RuAl(110)/1L MoS2
functional: ML-r²SCAN+rVV10
Wad (unrelaxed): 1.6 J/m^2

monolayer HfS2 on Mg(10-10)
functional: ML-r²SCAN+rVV10
Wad (unrelaxed): 0.8 J/m^2

Y(0001)/1L GaTe
functional: ML-r²SCAN+rVV10
Wad (unrelaxed): 3.0 J/m^2

Mg(0001)/1L BiOCl
functional: ML-r²SCAN+rVV10
Wad (unrelaxed): 0.3 J/m^2

monolayer ZrS3 on As(01-12)
functional: ML-r²SCAN+rVV10
Wad (unrelaxed): 0.3 J/m^2

monolayer phosphorene on Ru(11-20)
functional: ML-r²SCAN+rVV10
Wad (unrelaxed): 6.1 J/m^2

monolayer PtTe2 on Sb(01-12)
functional: ML-r²SCAN+rVV10
Wad (unrelaxed): 0.4 J/m^2

TaN(110)/1L PdS2
functional: ML-r²SCAN+rVV10
Wad (unrelaxed): 4.8 J/m^2

Cu(100)/1L SnO
functional: ML-r²SCAN+rVV10
Wad (unrelaxed): 1.2 J/m^2

Cd(10-10)/1L GeS
functional: ML-r²SCAN+rVV10
Wad (unrelaxed): 0.5 J/m^2

Ti3C2Cl2/1L SnO
functional: ML-r²SCAN+rVV10
Wad (unrelaxed): 0.2 J/m^2

Bi(01-12)/1L MoS2
functional: ML-r²SCAN+rVV10
Wad (unrelaxed): 0.4 J/m^2

monolayer BiOCl on Pb(110)
functional: ML-r²SCAN+rVV10
Wad (unrelaxed): 0.3 J/m^2

monolayer phosphorene on In(001)
functional: ML-r²SCAN+rVV10
Wad (unrelaxed): 0.5 J/m^2

monolayer WSi2N4 on PdBi2
functional: ML-r²SCAN+rVV10
Wad (unrelaxed): 0.3 J/m^2

graphite/1L TiS3
functional: ML-r²SCAN+rVV10
Wad (unrelaxed): 0.3 J/m^2